Machine-learning estimates, not calculations

Kᵢ–C(Hf) in m-hafnium oxide was studied in ML-predicted HSE06 (remark: shallow levels aren't counted), where its trap level E_t − E_v (+2/+1) equals 0.59 eV.